Bi15Te3Rh5C2 (P3) by ML-r2SCAN => estimated band gap 0.00 eV
TiAg2Fr2Se4 (C222) by ML-r2SCAN and r2SCAN+rVV10 => clamped-ion dielectric permittivity ε(∞) 5.28